Estimated by a model fitted to DFT

| crystal | space group | system | theory | result |
|---|---|---|---|---|
| Si | Fd-3m | interstitial As atom in charge state 0, diamond-cubic | surrogate r2SCAN | rate-limiting migration barrier 0.27 eV |
| alpha-quartz GeO2 | - | C_O-Te_O complex | ML-estimated HSE06 | binding energy (positive if they attract) (Fermi level at mid-gap) 1.51 eV |
| wurtzite ZnO | - | Y-on-Zn substitution with the Zn interstitial as its nearest neighbour | ML-HSE06 | equilibrium binding energy at the valence band's top -0.9 eV |
| monoclinic ZrO2 | - | S on O's site next to interstitial Cu | surrogate HSE06 | pair binding energy for a Fermi level at mid-gap 0.63 eV |